Estimates for ideal, clean interfaces

crystal, functional, remark, work per unit area to separate the interface into two free surfaces [J m⁻²]
monoclinic TaAs₂ (10-1)/orthorhombic CaBr₂ (010), estimated r²SCAN+rVV10, this method failed a lab check: work of separation, 0.39
hexagonal PtSn (10-10)/orthorhombic MoGe₂ (001), estimated r²SCAN+rVV10, -, 2
tetragonal CdSnAs₂ (110)/cubic C (110), estimated r²SCAN+rVV10, -, 2.44
orthorhombic CuSe₂ (010)/monoclinic Ni₃Sn₄ (20-1), estimated r²SCAN+rVV10, -, 1.37
I4/mmm Pt2Si(100) on P63/mmc PtSb(10-10), estimated r²SCAN+rVV10, -, 1.54
hexagonal Sc₅Ge₃ (10-10)/hexagonal Ti (0001), estimated r²SCAN+rVV10, -, 3.6
tetragonal ZrSiS (001)/trigonal Pd₃P₂S₈ (0001), estimated r²SCAN+rVV10, this method failed a lab check: work of separation, 0.17
Fd-3m LaPt2(111) on P6/mmm NbB2(11-20), estimated r²SCAN+rVV10, -, 3.32
orthorhombic Cr₃C (011)/cubic SrO (100), estimated r²SCAN+rVV10, this method failed a lab check: work of separation, 1.51
cubic Co₂FeGa (100)/cubic Pt (111), estimated r²SCAN+rVV10, -, 4.94
hexagonal Ti (0001)/trigonal GaPO₄ (0001), estimated r²SCAN+rVV10, this method failed a lab check: work of separation, 3.3
orthorhombic V₃B₄ (001)/rhombohedral KTbS₂ (0001), estimated r²SCAN+rVV10, this method failed a lab check: work of separation, 0.42
cubic SrHg (110)/cubic Rb₂S (111), estimated r²SCAN+rVV10, this method failed a lab check: work of separation, 0.34
rhombohedral CaSnO₃ (10-14)/orthorhombic BiInO₃ (100), estimated r²SCAN+rVV10, -, 1.88
Pm-3m HoHg(100) on P63/mmc V2GaC(0001), estimated r²SCAN+rVV10, -, 3.39
orthorhombic ZrSi (111)/cubic TbHg (100), estimated r²SCAN+rVV10, -, 2.55